Surrogate-model predictions

Crystal	Symmetry	Case	Theory	Remark	Result
β-Ga₂O₃	-	Gaᵢ–La_Ga complex	ML-estimated DFT-HSE06	shallow levels aren't counted	transition level above valence band (+3/+1) 3.62 eV
C	Fd-3m	Mo on C's site next to P on C's site	ML-DFT-HSE06	-	binding energy (positive if they attract) (Mo_C(0) + P_C(0) → Mo_C–P_C(0)) 1.14 eV
monoclinic ZrO₂	-	Liᵢ–Al_Zr complex	surrogate DFT-HSE06	shallow levels aren't counted	transition level above valence band (+1/0) 0.67 eV
HfO₂	P2₁/c, No. 14	diffusion of interstitial boron, monoclinic, 1- charge state	ML-predicted DFT-r2SCAN	-	migration barrier 1.73 eV
YOF	R3̄m, No. 166	diffusion of interstitial silicon, rhombohedral, 2+ charge state	estimated DFT-r2SCAN	-	migration barrier 1.46 eV
zinc-blende GaAs	-	Ga_As–C_Ga complex	estimated DFT-HSE06	-	binding energy (positive if they attract) (Fermi level at the valence band's top) 1.03 eV
alpha-Al₂O₃	-	Cᵢ–Cl_O complex	ML-predicted DFT-HSE06	-	binding energy (positive if they attract) (Cl_O(-1) + C_i(-2) → Cl_O–C_i(-3)) 1.15 eV
Ge-I	-	Liᵢ–O_Ge complex	ML-estimated DFT-HSE06	shallow levels aren't counted	transition level above valence band (0/-1) 0.45 eV
HfZrO4	Pc	S on O's site next to Sc on Hf's site, an ordered alloy	estimated DFT-HSE06	-	binding energy (positive if they attract) (S_O(0) + Sc_Hf(-1) → S_O–Sc_Hf(-1)) 0.22 eV
A-type La₂O₃	-	Naᵢ–F_O complex	ML-estimated DFT-HSE06	-	binding energy (positive if they attract) (Fermi level at the conduction band's bottom) 0.39 eV
wurtzite ZnO	-	Fᵢ–Se_O complex	surrogate DFT-HSE06	shallow levels aren't counted	transition level below conduction band (+3/+2) 2.27 eV
beta-Si₃N₄	-	V_N–Sr_Si complex	ML-estimated DFT-HSE06	-	binding energy (positive if they attract) (between neutral defects) 5.04 eV
rutile GeO₂	-	Se_O–F_O complex	surrogate DFT-HSE06	shallow levels aren't counted	transition level above valence band (+3/+2) 0.45 eV
bixbyite In2O3	Ia-3	Si on In's site next to interstitial In	estimated DFT-HSE06	-	binding energy (positive if they attract) (Fermi level at mid-gap) 0.07 eV
α-SnO	P4/nmm	La on Sn's site next to a vacancy of O	ML-estimated DFT-HSE06	-	binding energy (positive if they attract) (between neutral defects) 0.63 eV
CuAu-type In₀.₅Ga₀.₅As	-	Hᵢ–Cu_In complex, modeled as an ordered alloy	estimated DFT-HSE06	-	binding energy (positive if they attract) (Cu_In(-2) + H_i(+1) → Cu_In–H_i(-1)) 1.18 eV